Neural-network predictions

We ran ML-r2SCAN with HSE06 band edges on Zr incorporated on the Sc sublattice in YScC3N6 (space group P-1, triclinic) (remark: further charges may be stable) and found that its transition level above valence band (+1/0) is 3.24 eV.
We ran ML-r2SCAN with HSE06 band edges on F incorporated on the O sublattice in cubic zirconium oxysulfide (remark: further charges may be stable) and found that its transition level above valence band (+1/0) is 3.42 eV.